ScSbSe3(10-1) surface (space group P21/m, no. 11)
functional: ML-RPBE
*CO adsorption energy ΔE from RPBE: -0.27 eV

amorphous arsenic-selenium-sulfur (4 at.% As, 77 at.% Se and 19 at.% S)
functional: ML-r²SCAN+rVV10
remark: a learned potential made the glass
Young's modulus: 11.1 GPa

barium magnesium gallium phosphide (Ba2MgGa2P4) (space group C2/m, no. 12), temperature: 300
functional: ML-r2SCAN meta-GGA
Tr(κL)/3 of the isotopically pure material at 300 K (BTE, r2SCAN functional): 1.74 W m⁻¹ K⁻¹

HfSiO4(110)/ZnSnF6(01-12) heterojunction
functional: ML-r²SCAN+rVV10 with HSE06 band edges
valence band discontinuity ΔEv (positive if higher in HfSiO4): 1.69 eV